Surrogate-model predictions for known or invented materials.

Formula	Space group	System	Method	Remark	Result
HfBa$_{3}$Se$_{5}$	Pnma	point defect Hf$_{i}$, at the allowed chemical potentials that minimize its formation energy	ML-r2SCAN+rVV10 with HSE06 band edges	further charges may be stable	formation energy with Fermi level in mid gap 1.85 eV
Cs$_{3}$Al$_{8}$Si$_{4}$Sn$_{6}$	I$\bar{4}$c2	-	ML-DFT-r2SCAN	-	formation energy -0.06 eV per atom
Sn$_{3}$Ag$_{3}$In$_{3}$Th$_{2}$Te$_{20}$	Pbcn	-	ML-DFT-r2SCAN	-	electronic permittivity 14.8
AlGaSb$_{2}$	P$\bar{4}$m2	Al–Ga exchange defect, charge: 0	ML-DFT-r2SCAN	-	energy to exchange two nearby atoms -0.01 eV
monolayer h-BN on Sc(10-10)	-	-	ML-r2SCAN+rVV10 with HSE06 band edges	this method failed a lab check	electron barrier 1.56 eV
Nb$_{2}$AgHf$_{2}$ (100) surface	P4/mbm	-	ML-DFT-PBEsol	-	surface energy 2.08 J/m²
Zr9CrInTc5N4	P4/nmm	-	ML-DFT-r2SCAN	-	resistivity at 300 K 33.3 μΩ cm
AlSiO$_{3}$	P$\bar{3}$1m	point defect C$_{O}$, at the allowed chemical potentials that minimize its formation energy	ML-r2SCAN with HSE06 band edges	further charges may be stable	formation energy with Fermi level in mid gap 4.57 eV
PtAgO$_{2}$	P2/m	point defect H$_{i}$	ML-DD-RSH-CAM	further charges may be stable	transition level above valence band (0/-1) 2.01 eV
amorphous Si55Co45 at 1.981 g/cm³	-	-	ML-r2SCAN+rVV10	a learned potential made the glass	Young's modulus 153 GPa
Si$_{0.8125}$Ge$_{0.0625}$Sn$_{0.125}$/Ga$_{0.25}$Al$_{0.75}$As interface on Ge(110)	-	-	ML-HSE06 + spin-orbit coupling	this method failed a lab check	hole barrier from the first layer into the second 0.58 eV
Fm$\bar{3}$m HfB$_{12}$(110)/P4$_{2}$/mnm TiO$_{2}$(100) junction	-	-	ML-r2SCAN+rVV10	this method failed a lab check	work of separation 1.90 J/m²
In2Se5	C2/m	Mn on In's site	an ML model of the study of a defect (r2SCAN+rVV10, against HSE06's band edges)	further charges may be stable	defect's formation energy in mid-gap, under the growth that favours it 0.08 eV
RuZn$_{3}$ on top of Ge(110)	-	-	ML-DFT-r2SCAN	-	interface energy 0.85 J/m²
BaAgCuGeS4	C2	C on Ba's site, in the growth that favours it most	ML-r2SCAN+rVV10 with HSE06 band edges	further charges may be stable	formation energy with Fermi level in mid gap 3.35 eV
Mo$_{2}$CaBa$_{3}$O$_{9}$ (01$\bar{1}$2) surface	P$\bar{3}$m1	-	ML-DFT-r2SCAN	-	work function 2.59 eV